Task: estimate the ML-r2SCAN+rVV10 result for PrCuO3 (R-3c).
Answer: formation energy -2.22 eV/atom

Q: What does ML-r²SCAN give for RbHf₈C₂Bi₈ (P2/m, #10)?
A: The formation energy is -0.57 eV/atom.

Task: estimate the ML-r²SCAN result for FeCo₄Ni₈Sb₄Pd₂ (R3m, #160).
Answer: formation energy -0.07 eV/atom

Task: estimate the ML-r²SCAN result for CaMg(TeO3)2 (C2/c).
Answer: formation energy -1.95 eV/atom

Q: What does ML-r²SCAN give for Sr₂CoGa₂ (C2/m, #12)?
A: The formation energy is -0.25 eV/atom.

Q: What does ML-r²SCAN give for Sr₂In₄Sn₃ (Cmce, #64)?
A: The formation energy is -0.37 eV/atom.

Q: What does ML-PBEsol give for Th₃Mn₂Al₃N₈ (R3̄m, #166)?
A: The formation energy is -1.22 eV/atom.

Task: estimate the ML-r²SCAN result for Hf₄Ta₅W₁₀ (R3m, #160).
Answer: formation energy -0.07 eV/atom

Q: What does ML-r²SCAN give for HfZr₅Rh₆ (C2/m, #12)?
A: The formation energy is -0.88 eV/atom.

Task: estimate the ML-r²SCAN result for NbNi₄Ru (F4̄3m, #216).
Answer: formation energy -0.17 eV/atom

Task: estimate the ML-r2SCAN+rVV10 result for HfSc₁₀TiC₁₀ (C2/m, #12).
Answer: formation energy -0.63 eV/atom

Task: estimate the ML-r²SCAN result for Ca3Pt7Zn2 (R-3m).
Answer: formation energy -0.89 eV/atom